Values estimated by a neural network for materials that may not exist (not first-principles results):

crystal; symmetry; system; functional; remark; result
amorphous ZrSbSe (atomic ratio Zr:Sb:Se = 42:14:44); -; -; ML-r2SCAN+rVV10; a learned potential made the glass; formation energy relative to the pure elements -1.04 eV atom⁻¹
Cu3PSe3S; Cm, #8; -; ML-DD-RSH-CAM with spin-orbit coupling; -; predicted electronic band gap 1.33 eV
In7Ir2La; I4/mmm, #139; -; ML-r2SCAN; -; ρ(300 K) 22.3 μΩ-cm
Cu(001) on Mo2C(110) (ζ-Fe2N structure); -; -; ML-r2SCAN+rVV10; this method failed a lab check; work of separation 3.47 J/m²
amorphous GeSiAsTeSe (atomic ratio Ge:Si:As:Te:Se = 20:4:25:31:20); -; -; ML-r2SCAN+D3; a learned potential made the glass; energy of formation (E_form) 0.01 eV atom⁻¹
TaIr3/CdSe (000-1) interface; -; -; ML-r2SCAN; -; areal energy density of the interface 1.49 J/m²
Li2Na2GeO4; P1, #1; -; ML-r2SCAN; -; m_e* 0.49 m_0
InAsS3; Cmc21; -; ML-HSE06; -; predicted electronic band gap 1.65 eV
1L-SnSe contacted by TiSe2; -; -; ML-r2SCAN+rVV10 with HSE06 band edges; this method failed a lab check; E_c − E_F at the interface 1.54 eV
Cr4Ti7LiTe24; C2/m, #12; -; ML-r2SCAN+rVV10; -; elastic shear modulus 15.3 GPa
Ga2CaGeN4; I-42m, #121; -; ML-HSE06; -; predicted electronic band gap 3.00 eV
NbCrGeC; P-3m1; neutral C vacancy, C-rich; ML-r2SCAN; -; E_f 1.39 eV
SePd2; Fd-3m, #227; -; ML-PBEsol + SOC; -; ρ(300 K) 60 μΩ-cm
1L-PtSe2 contacted by TaSe2; -; -; ML-r2SCAN+rVV10 with HSE06 band edges; this method failed a lab check; E_c − E_F at the interface 1.29 eV
Mg2CaBa2As2F4; I4/mmm, #139; -; ML-r2SCAN; -; ε(0) 15.6
In0.1875Al0.8125As–Al0.4375Ga0.5625As0.75Sb0.25 heterointerface on GaAs(001); -; -; ML-HSE06 + SOC; this method failed a lab check; conduction band discontinuity ΔE_c (positive if higher in Al0.4375Ga0.5625As0.75Sb0.25) 0.19 eV